Estimated by a model fitted to DFT

Sb₂S₃(101) (Pnma) grown on LiH(100) (Fm3̄m) / ML-predicted r2SCAN+rVV10 / work of separation W_sep: 0.38 J m-2
Ca(100) (Fm3̄m) grown on Nb₃Sn(111) (Pm3̄n) / ML-predicted r2SCAN+rVV10 / work of separation W_sep: 1.95 J m-2
Cmcm ScGe2(021) on Pm-3m KZnF3(110) / ML-predicted r2SCAN+rVV10 (remark: this method failed a lab check: work of separation) / work of separation W_sep: 1.14 J m-2
Fe(100) (Im3̄m) grown on CdO(100) (Fm3̄m) / ML-predicted r2SCAN+rVV10 (remark: this method failed a lab check: work of separation) / work of separation W_sep: 1.72 J m-2
Li₂PdO₂(001) (Immm) grown on ZnS(101̄0) (P6₃mc) / ML-predicted r2SCAN+rVV10 / work of separation W_sep: 0.54 J m-2
Fm-3m LuS(100) on Fd-3m LuIr2(111) / ML-predicted r2SCAN+rVV10 / work of separation W_sep: 3.01 J m-2
Ba₂MgWO₆(100) (Fm3̄m) grown on CaS(100) (Fm3̄m) / ML-predicted r2SCAN+rVV10 / work of separation W_sep: 1.55 J m-2
Fm-3m Cu(110) on P6222 NbGe2(10-11) / ML-predicted r2SCAN+rVV10 / work of separation W_sep: 2.89 J m-2
Fm-3m Pd(110) on P63/mcm Zr5Si3(10-10) / ML-predicted r2SCAN+rVV10 / work of separation W_sep: 5.24 J m-2
TiC(100) (Fm3̄m) grown on ZnCl₂(100) (Pna2₁) / ML-predicted r2SCAN+rVV10 (remark: this method failed a lab check: work of separation) / work of separation W_sep: 0.74 J m-2
ScSe(100) (Fm3̄m) grown on TiC(100) (Fm3̄m) / ML-predicted r2SCAN+rVV10 / work of separation W_sep: 1.42 J m-2
MgAg(110) (Pm3̄m) grown on Si₃N₄(101̄0) (P31c) / ML-predicted r2SCAN+rVV10 (remark: this method failed a lab check: work of separation) / work of separation W_sep: 2.17 J m-2
PdGa(100) (P2₁3) grown on La₂Sn₂O₇(100) (Fd3̄m) / ML-predicted r2SCAN+rVV10 (remark: this method failed a lab check: work of separation) / work of separation W_sep: 1.4 J m-2
HfB₁₂(111) (Fm3̄m) grown on Al(111) (Fm3̄m) / ML-predicted r2SCAN+rVV10 / work of separation W_sep: 3.26 J m-2
SrPd₅(0001) (P6/mmm) grown on NdMg₂(111) (Fd3̄m) / ML-predicted r2SCAN+rVV10 / work of separation W_sep: 3.82 J m-2
TiB₂(0001) (P6/mmm) grown on Pr₂O₂Te(101) (I4/mmm) / ML-predicted r2SCAN+rVV10 (remark: this method failed a lab check: work of separation) / work of separation W_sep: 1.85 J m-2
Ti₆Ge₅(110) (Ibam) grown on W₂C(010) (Pbcn) / ML-predicted r2SCAN+rVV10 / work of separation W_sep: 4.46 J m-2
Pd₂Ge(101̄0) (P6̄2m) grown on Au(111) (Fm3̄m) / ML-predicted r2SCAN+rVV10 / work of separation W_sep: 2.44 J m-2
Nb₅Se₄(110) (I4/m) grown on BaMg₂P₂(101̄1) (P3̄m1) / ML-predicted r2SCAN+rVV10 (remark: this method failed a lab check: work of separation) / work of separation W_sep: 0.81 J m-2
Ac(111) (Fm3̄m) grown on Ta₂AlC(0001) (P6₃/mmc) / ML-predicted r2SCAN+rVV10 / work of separation W_sep: 3.02 J m-2
Ti₂AlC(0001) (P6₃/mmc) grown on P(010) (Cmce) / ML-predicted r2SCAN+rVV10 (remark: this method failed a lab check: work of separation) / work of separation W_sep: 3.49 J m-2
Ta(110) (Im3̄m) grown on TiAl(001) (P4/mmm) / ML-predicted r2SCAN+rVV10 / work of separation W_sep: 5.12 J m-2
Er(101̄0) (P6₃/mmc) grown on DyH₂(110) (Fm3̄m) / ML-predicted r2SCAN+rVV10 / work of separation W_sep: 1.78 J m-2
R-3m CdCN2(11-20) on P63mc InN(10-10) / ML-predicted r2SCAN+rVV10 / work of separation W_sep: 1.63 J m-2